Properties predicted by machine learning for known or invented materials

[ML-r2SCAN] Hf2Ti2NbC5 [#87]: solar absorptance αs (opaque) = 52.9 %
[ML-r2SCAN] Y3Pd7Ge4 [#12]: solar absorptance αs (opaque) = 44.0 %
[ML-r2SCAN] Sc3AsTe3 [#11]: solar absorptance αs (opaque) = 61.5 %
[ML-r2SCAN] Ni3AuAs8 [#148]: solar absorptance αs (opaque) = 41.0 %